an ML model of a learned potential gives Ge17Si5Se44Te34 glass a density of 4.5 g/cm³.
an ML model of a learned potential predicts that 75.8SiO2-15.5Y2O3-8.7Al2O3 glass (mol%) has a density of 3.0 g/cm³.
an ML model of a learned potential gives Si0.8Ta0.12Al0.08O1.139N0.587 glass a density of 3.3 g/cm³.
an ML model of a learned potential predicts that As16Si10Sb63S11 glass has a density of 5.3 g/cm³.